Compound; Symmetry; Functional; Remark; Largest on-site spin moment (sphere-integrated) [μ_B]
CoPt5Zn4; P4/mmm; ML-r²SCAN; -; 2.24
Cs2Cu3FeB12; P1; ML-r2SCAN+U; -; 1.73
TiV2MoO6; R3; ML-r2SCAN+U; -; 1.97
Mg3MnAs4; Pmma; ML-r²SCAN; -; 3.83
YScFeGe2; Pbam; ML-r²SCAN; -; 2.56
PrY3Zr12Fe4B4; P6/mmm; ML-r²SCAN; 4f moments left out; 2.15
Mn2OF3; Pm; ML-r²SCAN; -; 3.98
Sr8La3ZnCuRh3; Immm; ML-r²SCAN; -; 0.17